Machine-learning estimates, not calculations

{"formula": "Si2N2O", "sg": "Cmc21", "case": "nearest-neighbor pair of substitutional W on the Si sublattice and P in place of one O atom", "xc": "ML-estimated HSE06", "remark": "shallow levels aren't counted", "thermodynamic charge transition level (0/-1) from the valence band [eV]": 4.14}
{"formula": "monoclinic HfO2", "sg": "P21/c", "case": "nearest-neighbour pair of the Ni_i defect and the Cu_i defect", "xc": "ML-HSE06", "remark": "shallow levels aren't counted", "E(+5/+4) − E_VBM [eV]": 0.64}
{"formula": "monoclinic ZrO2", "case": "single C interstitial next to the Si-on-Zr substitution", "xc": "ML-estimated HSE06", "remark": "shallow levels aren't counted", "transition level above valence band (0/-2) [eV]": 3.75}
{"formula": "HfSiO4", "sg": "I41/amd", "case": "Zr-on-Hf substitution adjacent to an interstitial Mn atom", "xc": "surrogate HSE06", "remark": "shallow levels aren't counted", "transition level for +1/0 relative to the VBM [eV]": 4.33}
{"formula": "bixbyite In2O3", "case": "nitrogen on the oxygen site paired with a strontium atom occupying an indium site", "xc": "ML-predicted HSE06", "remark": "shallow levels aren't counted", "(+3/+2) level measured from the valence band maximum [eV]": 1.26}
{"formula": "HfZrO4", "sg": "Pc", "case": "Ca on Hf's site next to interstitial Na, an ordered alloy", "xc": "ML-predicted HSE06", "remark": "shallow levels aren't counted", "(-1/-3) level measured from the valence band maximum [eV]": 5.53}
{"formula": "alpha-Al2O3", "sg": "R-3c", "case": "Hf_Al substitution paired with molybdenum on the aluminum site", "xc": "ML-predicted HSE06", "remark": "shallow levels aren't counted", "+3/+2 ionization level above the VBM [eV]": 2.13}
{"formula": "zinc-blende InP", "sg": "F-43m", "case": "nearest-neighbor pair of interstitial iron and silicon substituting for indium", "xc": "ML-HSE06", "remark": "shallow levels aren't counted", "thermodynamic charge transition level (+2/+1) from the valence band [eV]": 0.64}